A fitted model's guesses for possibly hypothetical materials (not first-principles results):

We ran ML-DFT-r2SCAN on Sr3Re on amorphous ZrO2 with 4.5 O/nm² between them (remark: a learned potential made the glass) and found that its unrelaxed work of adhesion is 3.2 J m⁻².
We ran ML-r2SCAN+rVV10 with HSE06 band edges on Fm-3m HoAs(100) on P63/mmc InGaO3(10-12) (remark: this method failed a lab check; 4f levels left out) and found that its Schottky barrier to the conduction band is -0.3 eV.
When La3RhO3 [P-31m] is calculated with ML-DFT-r2SCAN, the conduction-band effective mass is 1.0 mₑ.
We ran ML-r2SCAN+rVV10 with HSE06 band edges on single-layer WSSe (Se side down) on a Cu(111) electrode (remark: this method failed a lab check) and found that its Schottky barrier to the conduction band is 0.8 eV.
We ran ML-r2SCAN+rVV10 with HSE06 band edges on monolayer PtSe2 on TiC(100) (remark: this method failed a lab check) and found that its Schottky barrier to the conduction band is 0.7 eV.
When Ac2ZrC2SeN6 [P1] is calculated with ML-DFT-PBEsol, the bulk elastic modulus is 85 GPa.
We ran ML-r2SCAN+rVV10 on SnTe2 [I-42d] (remark: without LO-TO splitting) and found that its highest Γ-point phonon frequency is 195 1/cm.
We ran ML-DFT-r2SCAN on crystalline Ti3LaN4/ZrO2, interfacial oxygen 4.5 nm⁻² (remark: a learned potential made the glass; this method failed a lab check) and found that its effective work function is 4.2 eV.
When In2Cr3F8 [P-1] is calculated with ML-r2SCAN+U+rVV10 and HSE06, the optical dielectric constant is 3.3.
When Ag3Sb on AlN(10-10) is calculated with ML-r2SCAN with HSE06 band edges (remark: this method failed a lab check), the Schottky barrier to the conduction band is 3.0 eV.
When the (010) face of Ca2Co2SiC [Immm] is calculated with ML-DFT-r2SCAN, the r²SCAN adsorption energy of CO is -2.0 eV.
We ran ML-r2SCAN with HSE06's shift on amorphous Sn34Ga32In19Zn15 oxide (remark: a learned potential made the glass; this method failed a lab check) and found that its estimated Tauc gap is 2.4 eV.
We ran ML-DFT-r2SCAN on SrAu2S2 [C2] (remark: without LO-TO splitting) and found that its highest Γ-point phonon frequency is 337 1/cm.
When In0.0625Al0.875Ga0.0625N/In0.3125Al0.6875N on GaN(10−10) is calculated with ML-HSE06+SOC (remark: this method failed a lab check), the conduction band lineup (In0.3125Al0.6875N measured from In0.0625Al0.875Ga0.0625N) is -0.9 eV.
We ran ML-r2SCAN+U on NiTiF6 [R-3] and found that its conduction-band effective mass is 28 mₑ.
When SrAl4O7 (strontium dialuminate) [R-3m] is calculated with ML-DFT-r2SCAN, the conduction-band effective mass is 0.4 mₑ.
We ran ML-HSE06+SOC on the HgxMg1−xS (x = 0.375)–GaAs heterointerface, strained to Si0.5Ge0.5 (110) (remark: this method failed a lab check) and found that its valence band lineup (Hg0.375Mg0.625S measured from GaAs) is -1.5 eV.
When the (100) surface of Hf3Cd2Sn12O32 [P-43m] is calculated with ML-DFT-r2SCAN, the VBM depth below vacuum is 6.7 eV.
We ran ML-DFT-r2SCAN on the (112) face of BaMgZr2Ti2O10 [C2/m] and found that its surface formation energy is 0.9 J m⁻².
We ran ML-DFT-HSE06 on Ca17Fe2H36C17O2 [Amm2] and found that its estimated bandgap energy is 2.4 eV.
We ran ML-DFT-r2SCAN on amorphous P0.58Ti0.42 (remark: a learned potential made the glass) and found that its energy of formation from the elements is -0.8 eV/atom.
When Pt(111)/MgAl2O4(001) is calculated with ML-r2SCAN+rVV10 (remark: this method failed a lab check), the interfacial cleavage energy is 0.9 J m⁻².
When Ag2GaBSe4 [I-4] (evaluated at temperature T = 300 K) is calculated with ML-DFT-r2SCAN, the isotopically pure κph is 0.6 W/m-K.
When amorphous Sr56Sb44 oxide is calculated with ML-DFT-HSE06 (remark: a learned potential made the glass), the estimated Eg including tail states is 4.1 eV.